Machine-learning estimates, not calculations

According to ML-estimated r²SCAN+rVV10, Ta5B6(010)/MgS(100) (remark: this method failed a lab check: work of separation) has a work of separation of 0.7 J/m².

According to ML-estimated r²SCAN+rVV10, α-W(110)/CuAlTe2(103) (remark: this method failed a lab check: work of separation) has a work of separation of 2.2 J/m².

According to ML-estimated r²SCAN+rVV10, the interface between Ni(001) and Mo5Si3(101) (W5Si3 type) (remark: this method has passed no lab check, and failed one on pairs that react) has a work of separation of 4.5 J/m².

According to ML-estimated r²SCAN+rVV10, NbTe4(110)/ZrTe3(10-1) has a work of separation of 0.3 J/m².

At the ML-estimated r²SCAN+rVV10 level, Nb(100)/Ag3PS4(100) (remark: this method failed a lab check: work of separation) shows a work of separation of 3.6 J/m².

At the ML-estimated r²SCAN+rVV10 level, Mo3Si(110)/ScPt(110) shows a work of separation of 3.3 J/m².

According to ML-estimated r²SCAN+rVV10, ThTe(100)/Sr(0001) has a work of separation of 1.5 J/m².

At the ML-estimated r²SCAN+rVV10 level, PbZrO3(001)/BaCu2O2(001) shows a work of separation of 2.3 J/m².

At the ML-estimated r²SCAN+rVV10 level, AlInP2(100) [zincblende (110)]/YNiBi(110) shows a work of separation of 1.4 J/m².

According to ML-estimated r²SCAN+rVV10, LaSn3(110)/AgScSe2(10-10) (remark: this method failed a lab check: work of separation) has a work of separation of 1.2 J/m².

According to ML-estimated r²SCAN+rVV10, In(101)/CoB(210) has a work of separation of 2 J/m².

According to ML-estimated r²SCAN+rVV10, Pnma NaMgF3(001) on F-43m AlAs(100) has a work of separation of 0.8 J/m².

At the ML-estimated r²SCAN+rVV10 level, TaRu(101)/Mo2C(111) shows a work of separation of 4.5 J/m².

According to ML-estimated r²SCAN+rVV10, P63/mmc Tm(10-10) on Pnma GeS(100) (remark: this method failed a lab check: work of separation) has a work of separation of 2.8 J/m².

At the ML-estimated r²SCAN+rVV10 level, NbGa3(001)/Ba3SnO(100) shows a work of separation of 1.7 J/m².

At the ML-estimated r²SCAN+rVV10 level, Cu2ZnSnS4(001)/Si3Ge(110) [diamond structure (100)] shows a work of separation of 1.5 J/m².

At the ML-estimated r²SCAN+rVV10 level, WC(10-10)/NaCl(110) (remark: this method failed a lab check: work of separation) shows a work of separation of 0.4 J/m².

According to ML-estimated r²SCAN+rVV10, Rh(111)/W2C(010) has a work of separation of 5.5 J/m².

At the ML-estimated r²SCAN+rVV10 level, TaAs(103)/ZrRu(100) shows a work of separation of 3.5 J/m².

At the ML-estimated r²SCAN+rVV10 level, VTc(100)/VN(100) shows a work of separation of 5.7 J/m².

At the ML-estimated r²SCAN+rVV10 level, Lu(10-10)/CoSi2(110) shows a work of separation of 3.7 J/m².

At the ML-estimated r²SCAN+rVV10 level, the interface between TiAl(101) and WB(110) (α-MoB type) (remark: this method has passed no lab check, and failed one on pairs that react) shows a work of separation of 3.8 J/m².

At the ML-estimated r²SCAN+rVV10 level, Ag2F(10-10)/Ta2N(11-2-1) shows a work of separation of 2.6 J/m².

At the ML-estimated r²SCAN+rVV10 level, Au2O3(100)/SrUO4(01-12) shows a work of separation of 1.5 J/m².

According to ML-estimated r²SCAN+rVV10, Er2O2Se(0001)/Bi2O2S(110) has a work of separation of 0.6 J/m².

At the ML-estimated r²SCAN+rVV10 level, orthorhombic SrZrO3(101)/SrHfO3(010) shows a work of separation of 3 J/m².

According to ML-estimated r²SCAN+rVV10, Pd13Te3(100)/Ca4Al6O13(100) (remark: this method failed a lab check: work of separation) has a work of separation of 1.2 J/m².

According to ML-estimated r²SCAN+rVV10, hexagonal Co(0001)/CsH(110) (remark: this method failed a lab check: work of separation) has a work of separation of 1.1 J/m².

According to ML-estimated r²SCAN+rVV10, Fe(100)/Sr2Ru3O10(10-1) has a work of separation of 3.9 J/m².

According to ML-estimated r²SCAN+rVV10, Ti3AlN(110)/Au(110) has a work of separation of 5 J/m².

At the ML-estimated r²SCAN+rVV10 level, P6/mmm ScB2(10-11) on Pm-3m YAg(110) shows a work of separation of 2.5 J/m².

According to ML-estimated r²SCAN+rVV10, Fm-3m YH2(110) on P4/mbm Hf3Si2(100) has a work of separation of 2.3 J/m².